Estimated by a model fitted to DFT

compound & functional & remark & W$_{sep}$ [J/m²] \\
\hline
Fm-3m SnTe(110) on F-43m CdTe(110) & estimated r2SCAN+rVV10 & - & 0.58 \\
trigonal Ta$_2$C(10-10) on top of tetragonal GeO$_2$(110) & estimated r2SCAN+rVV10 & this method failed a lab check: work of separation & 3.63 \\
orthorhombic Ag$_3$Sn(001) on top of orthorhombic BaZnOS(010) & estimated r2SCAN+rVV10 & this method failed a lab check: work of separation & 0.66 \\
orthorhombic Pd$_2$B(010) on top of orthorhombic Ca$_2$Si(100) & estimated r2SCAN+rVV10 & this method failed a lab check: work of separation & 2.25 \\
hexagonal YCu$_5$(0001) on top of trigonal CaI$_2$(0001) & estimated r2SCAN+rVV10 & this method failed a lab check: work of separation & 0.3 \\
trigonal Ta$_2$C(0001) on top of hexagonal CaIn$_2$P$_2$(0001) & estimated r2SCAN+rVV10 & this method failed a lab check: work of separation & 2.69 \\
trigonal GeO$_2$(10-10) on top of monoclinic Nb$_2$O$_5$(100) & estimated r2SCAN+rVV10 & - & 2.76 \\
orthorhombic YGe(001) on top of orthorhombic HfSi$_2$(010) & estimated r2SCAN+rVV10 & - & 2.24 \\
C15 PrMg$_2$(111) on top of cubic LuRh$_2$(111) & estimated r2SCAN+rVV10 & - & 3.47 \\
cubic LaPb$_3$(111) on top of hexagonal GaS(0001) & estimated r2SCAN+rVV10 & this method failed a lab check: work of separation & 0.4 \\
trigonal ZrS$_2$(0001) on top of rhombohedral CaCN$_2$(11-20) & estimated r2SCAN+rVV10 & - & 0.38 \\
Pmmn Cu3Sn(100) on Pm-3m MgAu(100) & estimated r2SCAN+rVV10 & - & 2.05 \\
cubic InP(110) on top of orthorhombic SnS(100) & estimated r2SCAN+rVV10 & - & 0.31 \\
orthorhombic LaInO$_3$(100) on top of cubic MgAl$_2$O$_4$(110) & estimated r2SCAN+rVV10 & - & 2.78 \\
zinc-blende AlSb(110) on top of rhombohedral RbNdSe$_2$(10-14) & estimated r2SCAN+rVV10 & - & 0.48 \\
rhombohedral RbYS$_2$(10-14) on top of rhombohedral KPrS$_2$(10-14) & estimated r2SCAN+rVV10 & - & 0.97 \\
Pm-3m MgAg(111) on P63/mmc K3Sb(0001) & estimated r2SCAN+rVV10 & this method failed a lab check: work of separation & 0.84 \\
hexagonal Ta$_2$AlC(0001) on top of AlB2-type YSi$_2$(10-11) & estimated r2SCAN+rVV10 & - & 3.97 \\
Fm-3m PaAs(100) on Pm-3m LuMg(100) & estimated r2SCAN+rVV10 & - & 2.2 \\
X2 oxyorthosilicate-structured Y$_2$SiO$_5$(001) covered by Hf(0001) & estimated r2SCAN+rVV10 & this method failed a lab check: a work of adhesion's change between two substrates & 1.8 \\
bcc Cr(100) on top of fcc Ag(111) & estimated r2SCAN+rVV10 & - & 2.25 \\
orthorhombic Cr$_3$C$_2$(001) on top of hexagonal Co(0001) & estimated r2SCAN+rVV10 & - & 4.87 \\
cubic Fe(110) on top of orthorhombic PtGe(101) & estimated r2SCAN+rVV10 & - & 3.52 \\
Tl(0001) on TiSi2(111) (C54 structure) & estimated r2SCAN+rVV10 & this method has passed no lab check, and failed one on pairs that react & 1.02 \\
monoclinic BiO$_2$(111) on top of cubic CuI(110) & estimated r2SCAN+rVV10 & - & 0.74 \\
Pm-3m CsCl(110) on Pm-3m CsPbBr3(100) & estimated r2SCAN+rVV10 & - & 0.44 \\
hexagonal K$_3$As(0001) on top of SiO$_2$(101) (I-42d) & estimated r2SCAN+rVV10 & - & 1.39 \\
tetragonal Sn(110) on top of body-centered tetragonal In(110) & estimated r2SCAN+rVV10 & - & 1.13 \\
TiSi2-type RuAl$_2$(001) on top of trigonal CaMg$_2$Bi$_2$(0001) & estimated r2SCAN+rVV10 & - & 1.6 \\
C40 TaGe$_2$(0001) on top of TiSi$_2$(001) (Cmcm) & estimated r2SCAN+rVV10 & - & 2.91 \\
Pnma SrSnO3(010) on I4/m Ba2CaWO6(001) & estimated r2SCAN+rVV10 & - & 3.08 \\
I41/a BaMoO4(101) on P4/nbm BaAl2Te4(100) & estimated r2SCAN+rVV10 & - & 0.19 \\